Machine-learning estimates for materials that may not exist (not first-principles results).

| Compound | Method | Interface energy [J m⁻²] |
|---|---|---|
| TaIr₃/CdSe(101̄0) interface | ML-r²SCAN | 1.61 |
| BaSi₆/CdZnTe₂(110) interface | ML-r²SCAN | -0.64 |
| LaH₂/Ga₂AsP(110) interface | ML-r²SCAN | -0.56 |
| Rh₂Sn/In₂AsP(110) interface | ML-r²SCAN | 0.34 |
| AuSn on GaN(10-10) | ML-r²SCAN | 1.34 |
| WSi2 on Ge(110) | ML-r²SCAN | 1.78 |
| Ta₂Ni/AlN(0001̄) interface | ML-r²SCAN | 2.65 |
| ScCu₂Ga/AlSb(001) interface | ML-r²SCAN | 0.27 |
| TiCu/BP(001) interface | ML-r²SCAN | 0.33 |
| PtSn/AlGaN₂(101̄0) interface | ML-r²SCAN | 1.99 |
| PtSn₂/BeTe(001) interface | ML-r²SCAN | 0.73 |
| CoSn₂/H-terminated diamond(110) interface | ML-r²SCAN | -0.40 |
| VRh/ZnO(0001) interface | ML-r²SCAN | -1.14 |
| Mg on 4H-SiC(000-1) | ML-r²SCAN | 1.08 |
| CaMg₂/Ge(001) interface | ML-r²SCAN | -0.58 |
| Ni₃Al/ZnO(0001̄) interface | ML-r²SCAN | 0.03 |